Rough figures, taken from calculations and perturbed at random.

Applied to Co migration by the vacancy mechanism in Nb (Im-3m, bcc, on Nb's site, paired with a vacancy of Nb), approximate r2SCAN gives the formation energy ΔEf per vacancy as about 2.69 eV.
[approximate r2SCAN] The formation energy ΔEf per vacancy for vacancy-assisted diffusion of substitutional aluminum on platinum sites in fcc Pt is about 0.09 eV.
The formation energy ΔEf per vacancy for vacancy-assisted diffusion of substitutional niobium on ruthenium sites in hcp Ru, according to approximate r2SCAN, is 2.72 eV.
The predicted formation energy ΔEf per vacancy for vacancy-assisted diffusion of substitutional indium on copper sites in fcc Cu, using approximate r2SCAN, is 1.54 eV.
The formation energy ΔEf per vacancy that approximate r2SCAN assigns to Pt migration by the vacancy mechanism in Ru (P63/mmc, hcp, on Ru's site, paired with a vacancy of Ru) is 3.02 eV.
The approximate r2SCAN prediction for the formation energy ΔEf per vacancy of Re migration by the vacancy mechanism in Ir (Fm-3m, fcc, on Ir's site, paired with a vacancy of Ir) is 1.82 eV.
Using approximate r2SCAN, we find that the formation energy ΔEf per vacancy for Mn migration by the vacancy mechanism in Nb (Im-3m, bcc, on Nb's site, paired with a vacancy of Nb) is 2.4 eV.
The approximate r2SCAN prediction for the formation energy ΔEf per vacancy of vacancy-assisted diffusion of substitutional germanium on aluminum sites in fcc Al is 0.73 eV.
Within approximate r2SCAN, the formation energy ΔEf per vacancy for vacancy-assisted diffusion of substitutional manganese on tantalum sites in bcc Ta comes to 3.02 eV.
At the approximate r2SCAN level, the formation energy ΔEf per vacancy for vacancy-assisted diffusion of substitutional silicon on tungsten sites in bcc W is about 3.78 eV.
With exchange and correlation described by approximate r2SCAN, the formation energy ΔEf per vacancy for Ti migration by the vacancy mechanism in Rh (Fm-3m, fcc, on Rh's site, paired with a vacancy of Rh) is about 2.33 eV.
If approximate r2SCAN is used for vacancy-assisted diffusion of substitutional copper on iridium sites in fcc Ir, the resulting formation energy ΔEf per vacancy is about 1.40 eV.
We report the approximate r2SCAN formation energy ΔEf per vacancy for Sn migration by the vacancy mechanism in Au (Fm-3m, fcc, on Au's site, paired with a vacancy of Au) as 0.4 eV.
If you need the formation energy ΔEf per vacancy for Ti migration by the vacancy mechanism in Au (Fm-3m, fcc, on Au's site, paired with a vacancy of Au), approximate r2SCAN gives about 0.27 eV.
Our approximate r2SCAN estimate of the formation energy ΔEf per vacancy for vacancy-assisted diffusion of substitutional titanium on niobium sites in bcc Nb is 3.05 eV.
The approximate r2SCAN functional places the formation energy ΔEf per vacancy for Mn migration by the vacancy mechanism in Al (Fm-3m, fcc, on Al's site, paired with a vacancy of Al) at 0.2 eV.
Evaluating the formation energy ΔEf per vacancy for vacancy-assisted diffusion of substitutional tungsten on ruthenium sites in hcp Ru with approximate r2SCAN gives 3.1 eV.
The formation energy ΔEf per vacancy obtained with approximate r2SCAN for vacancy-assisted diffusion of substitutional vanadium on tungsten sites in bcc W is about 3.58 eV.
